AgKTeBr₆ [P312]
functional: ML-r2SCAN+rVV10
conduction-band effective mass parallel to the ab plane: 1.60 m₀

Ag₂SrGeS₄ [I4̄2m]
functional: ML-DFT (r2SCAN)
conduction-band effective mass parallel to the ab plane: 0.250 m₀

Ga₆Al₅O₁₅F₃ [P6₃/m]
functional: ML-DFT (r2SCAN)
conduction-band effective mass parallel to the ab plane: 0.39 m₀

LiScOSe [P4/nmm]
functional: ML-DFT (r2SCAN)
conduction-band effective mass parallel to the ab plane: 0.91 m₀